{"compound": "Nb5Si3/α-Ga2O3(0001)", "method": "ML-r²SCAN", "interface energy [J/m²]": -0.12}
{"compound": "AcBO3", "space_group": "R-3c, no. 167", "method": "ML-HSE06", "remark": "without LO-TO splitting", "highest zone-center phonon frequency [cm⁻¹]": 1268}
{"compound": "AgTaO3/SrGe0.75Ti0.25O3, (001) orientation, at the in-plane lattice constant of Sr0.5Pb0.5Ti0.75Ge0.25O3", "method": "an ML model of a dielectric-dependent hybrid + SOC", "remark": "this method failed a lab check", "electron barrier from the first layer into the second [eV]": 0.39}
{"compound": "Y2Mg2N3", "space_group": "C2/m", "method": "ML-r²SCAN", "formation energy [eV per atom]": -1.35}
{"compound": "amorphous Mg53Si24Al23 oxide", "method": "an ML model of a learned potential", "density [g/cm³]": 2.78}
{"compound": "Li2GaBPt3", "space_group": "Cc, no. 9", "method": "ML-r²SCAN", "bulk modulus [GPa]": 130}
{"compound": "Al2O3(100) (β-gallia type)–Ce(001) interface", "method": "ML-r2SCAN+rVV10 with HSE06 band edges", "electron barrier [eV]": 1.46}
{"compound": "AlSnO2(BO3)", "space_group": "P2/m, no. 10", "method": "ML-r²SCAN", "mean electron effective mass [electron masses]": 0.46}
{"compound": "Th2Nb2O9(11-22) surface", "space_group": "P-3m1, no. 164", "method": "ML-r²SCAN", "surface energy [J/m²]": 0.87}
{"compound": "largely disordered RuSr/amorphous ZrO2 interface", "method": "ML-r²SCAN", "remark": "a learned potential made the glass; this method failed a lab check", "effective work function [eV]": 3.50}
{"compound": "amorphous Ge75H14W11 oxide", "method": "ML-r²SCAN", "remark": "a learned potential made the glass", "static dielectric constant": 6.08}
{"compound": "C24H32N10MgO10", "space_group": "P-1", "method": "ML-r2SCAN+rVV10", "hole mass [m_e]": 13.0}